According to ML-DFT-r2SCAN, a (10-17) slab of NaTlZr2S4 (space group R-3m, #166) has a workfunction of 3.37 eV. According to ML-r²SCAN+rVV10, CaCuVTe3 (space group C2/m, #12) has an incompressibility of 47.7 GPa. At the ML model of the study of a defect (r²SCAN, against HSE06's band edges, with one trapped carrier's self-interaction removed) level, antisite Al on the Ga sublattice in MgGaAlO4 (space group P4_122, #91) (remark: further charges may be stable) shows an energy of formation of the defect with the Fermi energy at the gap centre, in the growth limit that favours it of -0.10 eV. At the ML-r²SCAN with HSE06 band edges level, Cu replacing Li in β-LiAsSe2 (remark: further charges may be stable) shows a transition level ε(0/+) measured from the VBM of 0.46 eV. At the ML-r²SCAN+rVV10 level, amorphous Sn4Te57S39 (remark: a learned potential made the glass) shows a modulus of elasticity in tension of 17.9 GPa. According to ML-r²SCAN+U+rVV10, a (001) slab of BiCdO2Cl (space group P4mm, #99) has an IP of 7.08 eV. According to ML-r²SCAN+rVV10 with HSE06 band edges, a KMgF3 (100)/UO2F2 (0001) heterostructure has a VBO (KMgF3 relative to UO2F2) of 0.52 eV. According to ML-DFT-HSE06, Y2MgC2 (space group I4/mmm, #139) has a predicted energy band gap of 0.00 eV. At the ML-r²SCAN with HSE06's shift level, amorphous Te62Pb21Nb17 oxide (remark: a learned potential made the glass; this method failed a lab check) shows a predicted E_g (Tauc) of 3.60 eV. According to ML-DFT-r2SCAN, BaRu6O12 (space group P4/n) has an incompressibility of 148 GPa. At the ML-HSE06 with spin–orbit coupling level, Si0.96875Sn0.03125/Si0.75Ge0.25 on Si(110) (remark: this method failed a lab check) shows a VBO (Si0.96875Sn0.03125 relative to Si0.75Ge0.25) of -0.13 eV. At the ML-HSE06 on a learned potential's paths level, Bi vacancy diffusion in bismuth phosphate (BiPO4) (space group I4_1/a, #88) (ion charge: 3, path: the easiest) shows a barrier height for migration of 2.93 eV.